Machine-learning estimates, not calculations

ML-estimated r²SCAN+rVV10 gives P42/nmc HfO2(100) on F-43m ZnTe(110) an ideal work of separation (W_sep) of 0.75 J/m2.
ML-estimated r²SCAN+rVV10 predicts that the cubic cesium hexafluorogermanate (111)/tetragonal lutetium orthovanadate (100) interface has an ideal work of separation (W_sep) of 0.23 J/m2.
ML-estimated r²SCAN+rVV10 gives the cubic lanthanum dihydride (111)/cubic calcium sulfide (100) interface (remark: this method failed a lab check: work of separation) an ideal work of separation (W_sep) of 0.61 J/m2.
ML-estimated r²SCAN+rVV10 predicts that the tetragonal Zr₂Ni(101)/bcc radium(100) interface has an ideal work of separation (W_sep) of 1.25 J/m2.
ML-estimated r²SCAN+rVV10 predicts that Pnnm CuSe2(010) on I4/m Hf5Te4(100) has an ideal work of separation (W_sep) of 0.72 J/m2.
ML-estimated r²SCAN+rVV10 predicts that the α-Pt₂Si(112)/tetragonal TaMoN(001) interface has an ideal work of separation (W_sep) of 1.88 J/m2.
ML-estimated r²SCAN+rVV10 gives the tetragonal NbPd₃(112)/rhombohedral rhodium trifluoride (0001) interface (remark: this method failed a lab check: work of separation) an ideal work of separation (W_sep) of 2.75 J/m2.
ML-estimated r²SCAN+rVV10 gives the bcc sodium(100)/hexagonal SrAs(101̄0) interface (remark: this method failed a lab check: work of separation) an ideal work of separation (W_sep) of 0.74 J/m2.
ML-estimated r²SCAN+rVV10 gives I4/m Ta4N5(100) on P63/mmc Ti(10-10) an ideal work of separation (W_sep) of 4.67 J/m2.
ML-estimated r²SCAN+rVV10 gives Fm-3m CoSi2(111) on I4/mcm TiSb2(112) an ideal work of separation (W_sep) of 1.84 J/m2.
ML-estimated r²SCAN+rVV10 gives the fcc lead(100)/tetragonal germanium dioxide (100) interface (remark: this method failed a lab check: work of separation) an ideal work of separation (W_sep) of 0.46 J/m2.
ML-estimated r²SCAN+rVV10 predicts that Au(111) on V-ended V3Si(111) (A15 structure) (remark: this method has passed no lab check, and failed one on pairs that react) has a separation work of 3.42 J/m2.
ML-estimated r²SCAN+rVV10 gives vanadium monoboride (111) with a lanthanum(001) overlayer (remark: this method has passed no lab check, and failed one on pairs that react) a separation work of 2.89 J/m2.
ML-estimated r²SCAN+rVV10 predicts that Pmmn CrSBr(001) on Pnma ThS2(011) has an ideal work of separation (W_sep) of 0.28 J/m2.
ML-estimated r²SCAN+rVV10 gives the rhombohedral Ba₂NF(011̄2)/orthorhombic silver copper sulfide (100) interface an ideal work of separation (W_sep) of 0.73 J/m2.
ML-estimated r²SCAN+rVV10 predicts that the B20 PdGa(110)/monoclinic Nb₂Se(100) interface has an ideal work of separation (W_sep) of 2.12 J/m2.